These calculated values have been blurred a little, so none is exact

| crystal | system | functional | remark | result |
|---|---|---|---|---|
| corundum (Al₂O₃) | Mg-for-Al substitution next to an Al-site vacancy | approximate HSE06 | Mg_Al–v_Al can rearrange into a lower defect; v_Al can rearrange into a lower defect | association energy ((Mg(Al)–V(Al))′ formed from Mg(Al)′ + V(Al)×, > 0 is attractive) 0.62 eV |
| wurtzite AlN | Zn-for-Al substitution next to a Zn-for-Al substitution | approximate HSE06 | - | association energy (neutral pair from neutral constituents, > 0 is attractive) 0.37 eV |